ML estimates for known or invented materials (not simulated directly).

We ran ML-r²SCAN with HSE06 band edges on TiGe2 on AlN(000-1) (remark: this method failed a lab check) and found that its electron barrier is 2.4 eV.
We ran ML-r²SCAN with HSE06 band edges on a film of Os on AlN(10-10) (remark: this method failed a lab check) and found that its electron barrier is 3.1 eV.
When a film of MoNi3 on Ge(110) is calculated with ML-r²SCAN with HSE06 band edges (remark: this method failed a lab check), the electron barrier is 0.5 eV.
We ran ML-r²SCAN with HSE06 band edges on TiNi on AlGaAs2(001) (remark: this method failed a lab check) and found that its electron barrier is 0.8 eV.
When Ca5Sb3 on 4H-SiC(0001) is calculated with ML-r²SCAN with HSE06 band edges (remark: this method failed a lab check), the electron barrier is 1.0 eV.
We ran ML-r²SCAN with HSE06 band edges on a film of Ti3Ir on GaAs(001) (remark: this method failed a lab check) and found that its electron barrier is 0.5 eV.
When a film of Yb on Ge(111) is calculated with ML-r²SCAN with HSE06 band edges (remark: this method failed a lab check), the electron barrier is 0.4 eV.
We ran ML-r²SCAN with HSE06 band edges on TiS on 4H-SiC(0001) (remark: this method failed a lab check) and found that its electron barrier is 0.6 eV.
We ran ML-r²SCAN with HSE06 band edges on a film of TiNi on Ga2AsSb(110) (remark: this method failed a lab check) and found that its electron barrier is 0.0 eV.
We ran ML-r²SCAN with HSE06 band edges on a film of Ni3Si on O-terminated diamond(110) (remark: this method failed a lab check) and found that its electron barrier is 3.8 eV.
We ran ML-r²SCAN with HSE06 band edges on a film of CaSi on N-terminated diamond(001) (remark: this method failed a lab check) and found that its electron barrier is 3.1 eV.
When a film of HfPd3 on 6H-SiC(0001) is calculated with ML-r²SCAN with HSE06 band edges (remark: this method failed a lab check), the electron barrier is 1.3 eV.
When a film of NiAl on Ge(110) is calculated with ML-r²SCAN with HSE06 band edges (remark: this method failed a lab check), the electron barrier is 0.5 eV.
We ran ML-r²SCAN with HSE06 band edges on a film of PtSi on GaN(0001) (remark: this method failed a lab check) and found that its electron barrier is 1.1 eV.
When a film of CrP2 on c-BN(110) is calculated with ML-r²SCAN with HSE06 band edges (remark: this method failed a lab check), the electron barrier is 3.1 eV.
When a film of YGe on AlGaAs2(110) is calculated with ML-r²SCAN with HSE06 band edges (remark: this method failed a lab check), the electron barrier is 0.8 eV.